ML estimates for known or invented materials.

Co3MgSb4 [P4/mmm] was studied in ML-r2SCAN, where its bulk over shear modulus equals 2.23.
Within ML-r2SCAN+U, CoCu2O6U [R3] is found to have a density of 7.43 g/cm³.